Estimates, from a fitted model

# ML-estimated hardness [HV]; ML-estimated polycrystalline Young's modulus [GPa]; ML-estimated atomic volume Ω [Å³]; ML-estimated bulk modulus K [gigapascals]
Sc0.25BiIn0.75O3 | 558, 120, 14.06, 106
PtAgGaLa | 365, 67, 20.9, 90
Hf0.2Nb0.8B2 | 2456, 540, 9.10, 280
CdAsS | 213, 55, 23.0, 46.1
Nd6Ca5O14 | 706, 150, 15.03, 117
RbB3Cl10 | 87, 10, 26.5, 7.6
PdVPtLa | 373, 90, 18.95, 121
Lu2S4Pb (No. 227) | 271, 79, 23.9, 67
Pd0.05Rh0.95 | 120, 340, 13.86, 262
Ag1.99Li0.01Zn0.88Fe0.12SnS4 | 215, 50, 22.8, 56
Hf5Si3 | 1223, 240, 18.22, 146
Zr0.13Ta0.87B2 | 2718, 546, 9.04, 311
Hf2SiC (No. 194) | 670, 270, 15.12, 186
Hf3O2 | 1224, 270, 13.92, 212
In3Ca12Li3Sr2Si10 | 365, 75, 25.3, 45.0
RhMnFe | 279, 180, 13.54, 142